Output of a DFT surrogate for real and hypothetical materials (not simulated directly)

With ML-r²SCAN, we obtain for rhombohedral Rh8NbHf3 [R3m, No. 160] a Debye temperature of 372 K.

Calculations on Ba4SnO6 [R-3c] with ML-r²SCAN yield a predicted lowest direct bandgap including spin-orbit interaction of 3.44 eV.

Calculations on trigonal In2PtSc3Te6 [P-3m1, No. 164] with ML-r²SCAN+rVV10 yield an ε′(633 nm) of 12.8.

Calculations on La6IrPdZn2 [R3] with ML-r²SCAN yield an ε_2^inter(0.5 eV) of 83.

Calculations on tetragonal Cr3V5 [P4/mmm, No. 123] with ML-r²SCAN yield a percentage of solar radiation absorbed by an opaque slab of 38.3 %.

With ML-r²SCAN, we obtain for monoclinic VCsP2S7 [C2, No. 5] a universal elastic anisotropy index of 2.81.

With ML-r²SCAN+rVV10, we obtain for hexagonal Hg2AgO2I [P6222, No. 180] a phonon free energy at 1000 K of -462 meV/atom.

Calculations on tetragonal Pt10Pd16In2La [I4/mmm, No. 139] with ML-r²SCAN yield a lowest plasma frequency ω_p of 2.92 eV.